MgZn3O4 (Pmn21), Al on Zn's site
functional: ML-HSE06
remark: further charges may be stable
transition level above valence band (+1/0): 3.18 eV

Rb2PuSe3 (C2/m), V(Pu) center
functional: ML-HSE06
remark: further charges may be stable
transition level above valence band (+1/0): 0.57 eV

As2SeS2 (P2_1/c), I(Se) center
functional: ML-r²SCAN+rVV10 with HSE06 band edges
remark: further charges may be stable
transition level above valence band (+1/0): 1.35 eV

In2Cu4Mo6SO20 (P6_3mc), In(i) center
functional: ML-r²SCAN with HSE06 band edges
remark: further charges may be stable
transition level above valence band (+1/0): 1.65 eV

Y2O2S (P-3m1), S on O's site
functional: ML-r²SCAN with HSE06 band edges
remark: further charges may be stable
transition level above valence band (+1/0): 0.45 eV

MgZnO2 (R3m), O(Zn) center
functional: ML-HSE06
remark: further charges may be stable
transition level above valence band (+1/0): 1.09 eV

Cu2GaBS4 (I-4), Ta on Cu's site
functional: ML-r²SCAN with HSE06 band edges
remark: further charges may be stable
transition level above valence band (+1/0): 1.53 eV

Mg3ZnO4 (Pm-3m), Ho(Zn) center
functional: ML-HSE06
remark: further charges may be stable; 4f levels left out
transition level above valence band (+1/0): 4.15 eV

CsNaTe (P4/nmm), Ba on Cs's site
functional: ML-r²SCAN+rVV10 with HSE06 band edges
remark: further charges may be stable
transition level above valence band (+1/0): 2.84 eV

Y3Cu3Sb4 (I-43d), Zr on Y's site
functional: ML-HSE06
remark: further charges may be stable
transition level above valence band (+1/0): 0.61 eV

Ba3La2Sb4 (P-1), Hf(La) center
functional: ML-HSE06
remark: further charges may be stable
transition level above valence band (+1/0): 0.65 eV

Be5CdTe6 (C2/m), Ga(Be) center
functional: ML-r²SCAN with HSE06 band edges
remark: further charges may be stable
transition level above valence band (+1/0): 0.95 eV

BeSiAsP (I212121), Nb on Si's site
functional: ML-HSE06
remark: further charges may be stable
transition level above valence band (+1/0): 0.41 eV

MgCd3O4 (P-43m), Tb(Cd) center
functional: ML-r²SCAN with HSE06 band edges
remark: further charges may be stable; 4f levels left out
transition level above valence band (+1/0): 1.76 eV

Li3In2GaSe6 (C2), In(Li) center
functional: ML-HSE06
remark: further charges may be stable
transition level above valence band (+1/0): 2.13 eV

Rb4SnSiSe6 (P1), Ba(Rb) center
functional: ML-r²SCAN+rVV10 with HSE06 band edges
remark: further charges may be stable
transition level above valence band (+1/0): 2.19 eV

ScNiSb (F-43m), S(Sb) center
functional: ML-DD-RSH-CAM
remark: further charges may be stable
transition level above valence band (+1/0): 0.26 eV

ScSbTe3 (Pnma), Zr(Sc) center
functional: ML-HSE06
remark: further charges may be stable
transition level above valence band (+1/0): 0.99 eV

aluminum orthoarsenate (Pnc2), V(O) center
functional: ML-DD-RSH-CAM
remark: further charges may be stable
transition level above valence band (+1/0): 3.66 eV

Na2BeTe2 (Ibam), interstitial Be
functional: ML-r²SCAN+rVV10 with HSE06 band edges
remark: further charges may be stable
transition level above valence band (+1/0): 1.61 eV

AgHg2GaS4 (I-42m), F(S) center
functional: ML-HSE06
remark: further charges may be stable
transition level above valence band (+1/0): 1.19 eV

1:2 ordered perovskite barium calcium niobate, Br(O) center
functional: ML-HSE06
remark: further charges may be stable
transition level above valence band (+1/0): 3.91 eV

Nb3Sb2Te5 (I-43m), S on Te's site
functional: ML-HSE06
remark: further charges may be stable
transition level above valence band (+1/0): 0.26 eV

zinc silicon diarsenide (I-42d), V(As) center
functional: ML-DD-RSH-CAM
remark: further charges may be stable
transition level above valence band (+1/0): 0.50 eV

InGaN2 (Pmc2_1), Li(i) center
functional: ML-HSE06
remark: further charges may be stable
transition level above valence band (+1/0): 1.57 eV

NaCuTiS3 (Pnma), Mn(Cu) center
functional: ML-HSE06
remark: further charges may be stable
transition level above valence band (+1/0): 0.65 eV

InSb3O6 (I-42m), Sb(i) center
functional: ML-r²SCAN with HSE06 band edges
remark: further charges may be stable
transition level above valence band (+1/0): 2.19 eV

hafnium titanate (I4_1/a), Nb(Hf) center
functional: ML-r²SCAN with HSE06 band edges
remark: further charges may be stable
transition level above valence band (+1/0): 3.49 eV

Mg2HgSe3 (Cc), Tm on Hg's site
functional: ML-HSE06
remark: further charges may be stable; 4f levels left out
transition level above valence band (+1/0): 2.20 eV

LiFeF4 (P2_1/c), V(F) center
functional: ML-r²SCAN with HSE06 band edges
remark: further charges may be stable
transition level above valence band (+1/0): 4.07 eV

calcium metavanadate (C2/m), Pr(Ca) center
functional: ML-HSE06
remark: further charges may be stable; 4f levels left out
transition level above valence band (+1/0): 3.46 eV

ZnCd2Se2S (Cmc21), In on Cd's site
functional: ML-HSE06
remark: further charges may be stable
transition level above valence band (+1/0): 2.03 eV